Estimates from a network trained on simulations for possibly hypothetical materials (not simulated directly)

ML-r²SCAN+rVV10 with HSE06 band edges run on α-CaF2(110)/AlGdP2(001) [P-4m2] [zincblende (100)] heterostructure (remark: 4f levels left out) finished: valence offset (film less substrate) = -5.98 eV
ML-r²SCAN+U run on Ca1 Fe15 In1 O48 Si15 [P1] finished: shear modulus = 41.4 GPa
ML-r²SCAN+rVV10 run on Ba4 S1 Se3 [Cmc2_1] finished: formation energy = -2.35 eV/atom
ML-r²SCAN+rVV10 run on melt-quenched amorphous Nb0.66Hf0.29La0.05O2.31 (remark: a learned potential made the glass) finished: Young's modulus = 85 GPa
ML-r²SCAN+rVV10 with HSE06 band edges run on 1L WSSe (S side down) on a Cu3Au(111) electrode (remark: this method failed a lab check) finished: electron barrier = 0.47 eV
ML-r²SCAN+rVV10 run on potassium dysprosium selenide (KDySe4) [P4/nbm] finished: shear modulus = 26.1 GPa
ML-r²SCAN+rVV10 run on Au2 In2 Rb2 S2 Se3 [Pm] finished: bulk modulus = 21.9 GPa
ML-HSE06 run on Al1 O4 Si1 Tl1 [P2_1/c] (remark: without LO-TO splitting) finished: highest zone-center phonon frequency = 1136 cm-1
ML-r2SCAN run on Sr2Np2Sb2OF2 [I4/mmm], neutral Sb vacancy, Sb-rich finished: formation energy = 3.12 eV
ML-HSE06 run on copper antimony diselenide (CuSbSe2) [P3_121] finished: estimated band gap = 1.10 eV
ML-r2SCAN run on Mg5NiCu4 intermetallic [P4/mmm] finished: plasma frequency = 7.28 eV
ML-r2SCAN run on magnesium mercury selenide (Mg3Hg2Se5) [C2], (30-1) slab finished: surface energy = 0.38 J/m2
an ML model of a dielectric-dependent hybrid + spin-orbit coupling run on KNbO3/K0.5Na0.5Ta0.25Nb0.75O3 on SrTiO3(001) (remark: this method failed a lab check) finished: hole barrier from the first layer into the second = 0.04 eV
ML-r2SCAN run on Dy2 Mg2 O14 Pb1 V2 Zr1 [R-3], (01-12) slab finished: surface energy = 1.01 J/m2
ML-r²SCAN with HSE06's shift run on melt-quenched amorphous W0.63Hf0.21Zn0.16O2.47 (remark: a learned potential made the glass; this method failed a lab check) finished: estimated Tauc gap = 4.18 eV
ML-r²SCAN+rVV10 run on barium chromium tantalum sulfide (Ba2CrTaS6) [R-3m], (0001) slab finished: ionization energy = 4.31 eV
ML-r²SCAN+rVV10 on a learned potential's paths run on tin telluride (SnTe) [I4/m], migration of the Te vacancy, ion charge: -2, path: the easiest finished: migration barrier = 0.55 eV
ML-r²SCAN+rVV10 run on Ca9 Ge2 Mg9 Mo2 O46 Te6 [Ia-3d] finished: bulk modulus = 123 GPa
ML-r2SCAN run on Rh gate on a-ZrO2 (remark: a learned potential made the glass; this method failed a lab check) finished: effective work function = 4.76 eV
ML-r²SCAN+rVV10 run on 1L α-In2Se3 (tetrahedral In down) on a Cu(110) electrode finished: unrelaxed work of separation = 0.92 J/m²
ML-r2SCAN run on La3Zn2 intermetallic [P4/mbm] finished: bulk modulus = 39.4 GPa
ML-r²SCAN with HSE06's shift run on amorphous Hf76Ti16Zr8 oxide (remark: a learned potential made the glass; this method failed a lab check) finished: estimated Tauc gap = 4.36 eV
ML-r2SCAN run on MgMo on amorphous ZrO2 (remark: a learned potential made the glass; this method failed a lab check) finished: effective work function = 3.56 eV
ML-r2SCAN run on chromium tantalum oxide (CrTa2O5) [P-1] finished: estimated band gap = 0.14 eV
ML-r2SCAN run on Ba2SrPd [P21/m] finished: shear modulus = 7.2 GPa
an ML model of a dielectric-dependent hybrid + spin-orbit coupling run on AgNbO3–PbTiO3 heterointerface, (001) orientation, at the in-plane lattice constant of Ba0.5Ca0.5Sn0.75Ti0.25O3 (remark: this method failed a lab check) finished: electron barrier from the first layer into the second = 0.50 eV
ML-r2SCAN run on FeIn3 intermetallic [P4_2/mnm], In_Fe–Fe_In double antisite, charge: 0 finished: energy to exchange two nearby atoms = 2.32 eV
ML-r²SCAN+rVV10 with HSE06 band edges run on 1L Bi2Se3 on a VN(100) electrode (remark: this method failed a lab check) finished: electron barrier = -0.87 eV
ML-r²SCAN+U run on chromium rhodium oxide (CrRh3O6) [Pc] finished: shear modulus = 113 GPa
ML-r2SCAN run on ScZn2InPd2 intermetallic [Cmc2_1], (100) slab finished: surface energy = 1.15 J/m2
an ML model of the study of adsorption in HSE06 (starting from r²SCAN+rVV10's structures) run on CaAg4ZnGa2 intermetallic [R-3m], (01-15) slab finished: adsorption energy of O by HSE06 = -0.57 eV
ML-HSE06 run on Ba3 Ge1 K1 Po3 [I-43m] finished: estimated band gap = 1.36 eV